Crystal & Theory & Remark & Hole barrier from the first layer into the second [eV] \\
\hline
Ca$_{0.5}$Pb$_{0.5}$Zr$_{0.25}$Hf$_{0.75}$O$_3$/NaTa$_{0.5}$Nb$_{0.5}$O$_3$ interface on a (001) La$_{0.5}$Bi$_{0.5}$Sc$_{0.5}$Lu$_{0.5}$O$_3$ substrate & an ML model of a dielectric-dependent hybrid+SOC & this method failed a lab check & 0.8 \\